monoclinic Ba<sub>2</sub>LaCu<sub>5</sub>S<sub>6</sub> in C2/m, monoclinic was studied in ML-r2SCAN meta-GGA, where its bulk modulus B equals 63 GPa.
Within ML-r2SCAN+rVV10, amorphous In79As21 oxide (remark: a learned potential made the glass) is found to have an elastic modulus (E) of 98 GPa.
Within ML-r2SCAN meta-GGA, Ag4SiSe4 in I-4 is found to have a formation enthalpy of -0.26 eV atom⁻¹.
tetragonal GaCuZn<sub>2</sub> in P4/mmm, tetragonal was studied in ML-r2SCAN meta-GGA, where its modulus of elasticity in shear equals 25.0 GPa.
orthorhombic Ca<sub>2</sub>YCuSe<sub>4</sub> in Cmcm, orthorhombic was studied in ML-r2SCAN+rVV10, where its effective hole mass equals 0.82 m_e.
Within ML-r2SCAN meta-GGA, orthorhombic NaPtSe in Cmcm, orthorhombic is found to have a predicted E<sub>gap</sub> of 0.00 eV.
Within ML-r2SCAN+U, monoclinic Ca<sub>2</sub>Cd(OH)<sub>6</sub> in P2<sub>1</sub>/c, monoclinic is found to have a formation enthalpy of -1.79 eV atom⁻¹.
triclinic BaFeBAs<sub>2</sub>O<sub>9</sub> in P-1, triclinic was studied in ML-r2SCAN+U, where its effective hole mass equals 10.2 m_e.